Estimates for ideal, clean interfaces

We ran ML-r2SCAN+rVV10 on K(110)/SiC(110) (zinc blende structure) (remark: this method failed its lab check) and found that its work of separation is 1 J/m².